Output of a DFT surrogate for materials that may not exist

GaPdO₂ [Pna2₁], interchange of one Pd atom and one Ga atom, charge: 0; ML-DFT-r2SCAN; energy to exchange two nearby atoms: 2.38 eV